Estimated by a model fitted to DFT

Compound & Case & Functional & Migration barrier [eV] \\
\hline
anatase titanium dioxide & Ga hopping between interstitial positions, singly positive & estimated r2SCAN & 0.96 \\
bixbyite scandium oxide & Sb hopping between interstitial positions, net charge +5 & surrogate r2SCAN & 2.5 \\
orthorhombic yttrium fluoride & Cu hopping between interstitial positions, singly positive & ML-estimated HSE06 & 1.11 \\